Estimates, from a fitted model

For each compound: ML-estimated incompressibility [GPa]; ML-estimated room-temperature thermal conductivity [W/(m K)]; ML-estimated formation enthalpy [eV per atom]; ML-estimated volume per atom [Å³ per atom]
Pt₉SnCu₄Mn₂, 200, 28.3, -0.30, 14.6
Ca₀.₉₄Eu₀.₀₆Ni₁.₉₇As₂, 78, 25.3, -0.69, 16.7
Zn₂S₃O₈, 36, 1.91, -1.50, 13.5
SbIrIn, 130, 14.8, -0.30, 21
NaC3, 39, 14.2, 0.16, 14.3
In₃Al₂Y₃Sr₇, 30, 1.66, -0.38, 36
In₀.₉Pb₀.₁, 40, 31.7, -0.05, 26
hexagonal AlCr₄Si₃ (P6₃/mmc, No. 194), 150, 5.8, -0.27, 12.6
FeMg₃Er₉Si₅, 73, 1.32, -0.60, 23
Ni₂Te₅Cl₄O₂, 27, 1.13, -0.74, 24
orthorhombic FeYN₂ (Amm2, No. 38), 160, 13.7, -1.08, 12.8
Ba₂Se₃O₈, 35, 1.70, -1.88, 17.3
Co₁.₉₂Pt₀.₀₈C, 240, 7.1, 0.05, 9.4
Co₀.₅Ni₀.₅H₂SO₅, 56, 2.74, -1.39, 9.8
H₂NiSeO₅, 54, 3.06, -1.04, 10.3
V₀.₇₅Ti₀.₂₅O₂, 160, 2.75, -2.70, 11.1
S₂P, 13, 4.19, -0.31, 24
YB2Pt2In, 170, 18.3, -0.67, 15.0
orthorhombic YBrO (Pmmn, No. 59), 39, 3.85, -3.30, 22
SnGeSe, 43, 2.55, -0.24, 25
Fe₃P₀.₄₉S₀.₅₁, 150, 4.14, -0.28, 11.9
Cs7La4P45, 20, 1.38, -0.49, 27
CuMn (Pm-3m), 100, 47.8, -0.02, 13.4
Hf₃Pd₂N, 190, 9.2, -1.11, 15.8